Approximate values from a learned model for possibly hypothetical materials (not calculations):

CoP$_{16}$Ru$_{3}$Ti$_{4}$V$_{12}$ in Pmmm by ML-r²SCAN+rVV10 -> energy gain of the FM state over the most stable alternative spin configuration -14 meV per magnetic atom